Learned estimates of DFT results for known or invented materials (not first-principles results):

Q: What does ML-r²SCAN+rVV10 give for amorphous Si₈Te₆₇Se₂₅ (remark: a learned potential made the glass)?
A: The per-atom formation energy is 0.03 eV atom⁻¹.

Task: estimate the ML-r²SCAN with HSE06 band edges result for Ni2Ge on 6H-SiC(000-1) (remark: this method failed a lab check).
Answer: ΦBn 0.99 eV